At the ML-HSE06 hybrid DFT level, CaGaFe3O7 (#5) shows a predicted bandgap energy of 3.4 eV.

At the ML-HSE06 hybrid DFT level, Rb7CaY2B15O30 (#155) shows a predicted bandgap energy of 6.1 eV.

According to ML-HSE06 hybrid DFT, BaSrB2F10 (#132) has a predicted bandgap energy of 10.0 eV.

At the ML-HSE06 hybrid DFT level, NH4BeBr3 (P21) shows a predicted bandgap energy of 5.6 eV.

At the ML-PBE0 level, Ba5(BS3)3I (#20) shows a predicted bandgap energy of 4.4 eV.

At the ML-HSE06 hybrid DFT level, C31H41FVN5S (#1) shows a predicted bandgap energy of 3.1 eV.

At the ML-evGW0 level, BiAsSeS2 (#14) shows a predicted bandgap energy of 1.6 eV.

According to ML-HSE06 hybrid DFT, MgZn3Sb8Si2I16 (#164) has a predicted bandgap energy of 1.1 eV.

According to ML-HSE06+D3, BeF2 (Cmce) has a predicted bandgap energy of 10.4 eV.

According to ML-DD-r²SCANH, YF3 (#152) has a predicted bandgap energy of 11.3 eV.

At the ML-HSE06 hybrid DFT level, Sr2LaScO5 (P21212) shows a predicted bandgap energy of 5.0 eV.

According to ML-HSE06 hybrid DFT, TlCaMn3Si5O14(OH) (#2) has a predicted bandgap energy of 3.9 eV.

According to ML-HSE06 hybrid DFT, In2CrTiF8 (#2) has a predicted bandgap energy of 2.4 eV.

According to ML-HSE06 hybrid DFT, I2EuAs4O12 (#123) has a predicted bandgap energy of 0.1 eV.

At the ML-HSE06 hybrid DFT level, Zn8TeSe2S5 (#1) shows a predicted bandgap energy of 2.7 eV.

According to ML-HSE06 hybrid DFT, LiCl·2H2O (P21/c) has a predicted bandgap energy of 6.9 eV.

At the ML-HSE06 hybrid DFT level, TlGaO3 (#62) shows a predicted bandgap energy of 1.6 eV.

At the ML-HSE06 hybrid DFT level, Zr2WO7 (#186) shows a predicted bandgap energy of 4.2 eV.

According to ML-HSE06 hybrid DFT, AgBaF6 (#148) has a predicted bandgap energy of 2.0 eV.

At the ML-DD-RSH-CAM with spin-orbit coupling level, Sb(BO3)(TeO3) (P3) shows a predicted bandgap energy of 5.2 eV.

According to ML-GW (G0W0 from r²SCAN), TlTb2CuS4 (#63) (remark: 4f levels left out) has a predicted bandgap energy of 1.8 eV.

At the ML-HSE06 hybrid DFT level, In2GeSe (P-1) shows a predicted bandgap energy of 0.3 eV.

At the ML-HSE06 hybrid DFT level, BaCaZnPd2 (#36) shows a predicted bandgap energy of 0.0 eV.

At the ML-HSE06 hybrid DFT level, Cs6AgI5 (#164) shows a predicted bandgap energy of 3.2 eV.